| crystal | symmetry | case | method | remark | result |
|---|---|---|---|---|---|
| Be2ReO(OH)N2 | Pmn2_1 | - | ML-r²SCAN+rVV10 | - | E_f -1.5 eV atom⁻¹ |
| TiSe2–ML WSi2N4 interface | - | - | ML-r²SCAN+rVV10 | - | unrelaxed separation energy per unit area 0.3 J m⁻² |
| (110) Zr3CoZn surface | Pmc2_1 | - | ML-r²SCAN | - | E_ads(O) from r2SCAN -3.3 eV |
| Cs2PbSnBi2 | P2_12_12_1 | at 300 K | ML-r²SCAN | - | lattice contribution to thermal conductivity in the isotopically pure limit 0.24 W m-1 K-1 |
| (10-12) Ba8PtTi7O24 surface | P-3m1 | - | ML-r²SCAN | - | valence band maximum below the vacuum level 4.9 eV |
| NaNb3Cl8 | Cmce | - | ML-r²SCAN | - | hole eff. mass 4 m_e |
| Ag8I8O27 | R3m | neutral O monovacancy (V(O)), O-rich | ML-r²SCAN | - | defect formation enthalpy ΔH_f 0.4 eV |
| β-DyH2(110)/Sm4Ti3O12(01-12) [R-3] stack | - | - | ML-r²SCAN+rVV10 with HSE06 band edges | this method failed a lab check; 4f levels left out | Φ_Bn 0.5 eV |
| Bi(0001)–ML TiS3 interface | - | - | ML-r²SCAN+rVV10 with HSE06 band edges | this method failed a lab check | Φ_Bn 0.2 eV |
| rhombohedral Ni3Se2(10-11)/cubic Co3O4(110) stack | - | - | ML-r²SCAN+rVV10 with HSE06 band edges | this method failed a lab check | Φ_Bn 1.4 eV |
| orthorhombic Au2O3(010) with a NaCl-type LiI(110) overlayer | - | - | ML-r²SCAN+rVV10 with HSE06 band edges | - | valence band step from Au2O3 to LiI 0.4 eV |
| ZrGeTe | Cm | - | ML-PBEsol + spin-orbit coupling | - | bulk resistivity at room temperature 27 μΩ-cm |
| amorphous SiO2–HfO2 dielectric stack incorporating a layer of Nb–Ga–O with cation fractions of 75% Nb and 25% Ga | - | - | ML-r²SCAN | a learned potential made the glass; this method failed a lab check; the HfO2 is largely crystalline | threshold voltage shift -0.09 V |
| LaCo3O6 | C2/m | - | ML-r²SCAN | - | incompressibility 169 GPa |
| Si0.90625Sn0.09375/Si0.84375Ge0.15625 heterojunction grown on Ge(001) | - | - | ML-HSE06 + spin-orbit coupling | this method failed a lab check | valence band step from Si0.84375Ge0.15625 to Si0.90625Sn0.09375 0.0 eV |
| monolayer SnS on CuZn(110) | - | - | ML-r²SCAN+rVV10 with HSE06 band edges | this method failed a lab check | Φ_Bn 1.0 eV |
| Ba0.5Sr0.5Sn0.5Ge0.5O3/KTa0.5Nb0.5O3 heterojunction grown on Sr0.5Pb0.5TiO3(001) | - | - | an ML model of a dielectric-dependent hybrid + spin-orbit coupling | this method failed a lab check | conduction band step from Ba0.5Sr0.5Sn0.5Ge0.5O3 to KTa0.5Nb0.5O3 0.6 eV |
| Rb5SiO4(OH) | C2/m | - | ML-r²SCAN | - | hole eff. mass 15 m_e |
| BeTeO3 | Pnma | - | ML-HSE | - | ε_∞ 4.0 |
| InAl2As3 | Cmc2_1 | As-on-In antisite (As(In)) | ML-HSE | further charges may be stable | E(1+/0) - E_VBM 0.8 eV |
| Sr12Li6Pb3Se23 | P2_1 | - | ML-HSE | - | predicted band gap 1.0 eV |
| Ba2VS4 | P2_1/m | - | ML-r²SCAN+rVV10 | - | m_e* 4 m_e |
| Al0.875Ga0.125As0.9375Sb0.0625/In0.9375Al0.0625As0.6875Sb0.3125 heterojunction grown on In0.3125Ga0.6875As(001) | - | - | ML-HSE06 + spin-orbit coupling | this method failed a lab check | valence band step from In0.9375Al0.0625As0.6875Sb0.3125 to Al0.875Ga0.125As0.9375Sb0.0625 -0.9 eV |
| α-Co2Si(001)/monoclinic AlGa3N4(010) [wurtzite (11-20)] stack | - | - | ML-r²SCAN+rVV10 with HSE06 band edges | this method failed a lab check | Φ_Bn 1.5 eV |